ML-r2SCAN+rVV10 gives C21H16AsS in P-1, No. 2 a formation energy of 0.1 eV per atom.